## orthorhombic RhGe₂ (space group Cmcm)
ML-DFT (r2SCAN) results
vibrational Helmholtz energy A_vib at 298 K: -22 meV atom⁻¹

## tetragonal Dy₂Ta₃Si₅ (space group P4/mnc)
ML-DFT (r2SCAN) results
resistivity–mean free path product along the best axis: 26 ×10⁻¹⁶ Ω m²